Estimates for ideal, clean interfaces

ML-estimated r2SCAN+rVV10 run on Au(111) on LiYF4(112) (scheelite structure) (remark: this method failed a lab check: a work of adhesion's change between two substrates) finished: ideal work of separation = 0.38 J/m^2
ML-estimated r2SCAN+rVV10 run on Pnma Ni2Si(001) on Pca21 HfO2(210) (remark: this method failed a lab check: work of separation) finished: ideal work of separation = 1.75 J/m^2
ML-estimated r2SCAN+rVV10 run on Pnnm CaBr2(110) on R-3m CsICl2(11-20) finished: ideal work of separation = 0.32 J/m^2
ML-estimated r2SCAN+rVV10 run on P6222 NbSi2(10-10) covered by Pm-3m PrHg(110) finished: ideal work of separation = 2.54 J/m^2
ML-estimated r2SCAN+rVV10 run on Pm-3m HoTl(100) covered by P6/mmm YB2(10-11) finished: ideal work of separation = 2.59 J/m^2
ML-estimated r2SCAN+rVV10 run on Pnma PbCl2(101) covered by Pm-3m MgPd(110) (remark: this method failed a lab check: work of separation) finished: ideal work of separation = 0.76 J/m^2
ML-estimated r2SCAN+rVV10 run on P42/nmc ZrO2(100) covered by Fm-3m HoS(100) (remark: this method failed a lab check: work of separation) finished: ideal work of separation = 1.28 J/m^2
ML-estimated r2SCAN+rVV10 run on P6222 TaGe2(10-10) on P63/mmc Ru(0001) finished: ideal work of separation = 3.71 J/m^2
ML-estimated r2SCAN+rVV10 run on P-3m1 Sc2C(0001) covered by R3m NiS(02-21) finished: ideal work of separation = 4 J/m^2
ML-estimated r2SCAN+rVV10 run on Cmcm NiB(010) covered by Im-3m Mo(110) finished: ideal work of separation = 4.43 J/m^2
ML-estimated r2SCAN+rVV10 run on Fm-3m CrN(100) covered by R-3m Ba3Nb2O8(0001) finished: ideal work of separation = 0.52 J/m^2
ML-estimated r2SCAN+rVV10 run on Cmcm YSi(001) on P4/mmm NbIr(101) finished: ideal work of separation = 2.83 J/m^2
ML-estimated r2SCAN+rVV10 run on P63/mmc Hf2S(10-12) covered by I4/mcm Ta2Si(112) finished: ideal work of separation = 3.84 J/m^2
ML-estimated r2SCAN+rVV10 run on P4/mmm CoPt(001) on P63/mmc WS2(0001) (remark: this method failed a lab check: work of separation) finished: ideal work of separation = 1.61 J/m^2
ML-estimated r2SCAN+rVV10 run on P6/mmm ZrB2(11-20) on P63/mmc AuSn(10-10) finished: ideal work of separation = 2.43 J/m^2
ML-estimated r2SCAN+rVV10 run on Pm-3m HoRh(110) covered by P-6m2 TaN(10-10) finished: ideal work of separation = 2.62 J/m^2